Surrogate-model predictions for possibly hypothetical materials (not calculations).

Ba$_6$Si$_3$Ge$_2$Os$_4$ (P4/mmm, #123)
functional: ML-r2SCAN
absorption cross section per unit volume of a small sphere in water from 400 to 700 nm: 16.5 μm²/μm³

PtGe$_2$Bi$_2$S$_2$ (C2/m, #12)
functional: ML-r²SCAN+rVV10
absorption cross section per unit volume of a small sphere in water from 400 to 700 nm: 10.7 μm²/μm³

SrNiZn (P-6m2, #187)
functional: ML-r2SCAN
absorption cross section per unit volume of a small sphere in water from 400 to 700 nm: 21.5 μm²/μm³

Y3Zr15AlZn3In6 (P3m1)
functional: ML-r2SCAN
absorption cross section per unit volume of a small sphere in water from 400 to 700 nm: 15.1 μm²/μm³

NiRh$_9$Ir$_2$ (P4/mmm, #123)
functional: ML-r2SCAN
absorption cross section per unit volume of a small sphere in water from 400 to 700 nm: 6.62 μm²/μm³

NiCu3Zn (Cmcm)
functional: ML-r2SCAN
absorption cross section per unit volume of a small sphere in water from 400 to 700 nm: 19.9 μm²/μm³

La6Rh5 (C2/m)
functional: ML-r2SCAN
absorption cross section per unit volume of a small sphere in water from 400 to 700 nm: 13.2 μm²/μm³

Y$_4$Ru$_2$Ag$_5$ (P2/m, #10)
functional: ML-r2SCAN
absorption cross section per unit volume of a small sphere in water from 400 to 700 nm: 19.5 μm²/μm³

NbTiAs (P-62m, #189)
functional: ML-r2SCAN
absorption cross section per unit volume of a small sphere in water from 400 to 700 nm: 13.8 μm²/μm³

PtHf2S5 (P63/mmc)
functional: ML-r²SCAN+rVV10
absorption cross section per unit volume of a small sphere in water from 400 to 700 nm: 10.0 μm²/μm³

BaCaMg$_2$W (P4/mmm, #123)
functional: ML-r2SCAN
absorption cross section per unit volume of a small sphere in water from 400 to 700 nm: 22.1 μm²/μm³

Y$_3$Bi$_2$Pd$_5$Rh$_{10}$ (P-1, #2)
functional: ML-r2SCAN
absorption cross section per unit volume of a small sphere in water from 400 to 700 nm: 14.3 μm²/μm³